# Approximate values from a learned model for real and hypothetical materials (not simulated directly)

crystalline FeIrN2 on amorphous HfO2 / ML-r²SCAN (remark: a learned potential made the glass) / unrelaxed work of separation: 2.0 J/m²
ZnSe/GaP0.875Sb0.125 on GaP(110) / ML-HSE06+SOC (remark: this method failed a lab check) / electron barrier from the first layer into the second: 0.0 eV